| Compound | Symmetry | Functional | Resistivity ρ at 300 K [μΩ-cm] |
|---|---|---|---|
| Gd3La2Pt4 | P21/c, No. 14 | ML-r²SCAN | 143 |
| Al3Cu21La2Pt12 | I4/mmm, No. 139 | ML-r²SCAN | 14.0 |
| Ge9Rh14Sn3Tb8 | Im-3m, No. 229 | ML-r²SCAN | 55 |
| Mg2Mo6Ti | P6/mmm, No. 191 | ML-GGA-PBEsol | 25.7 |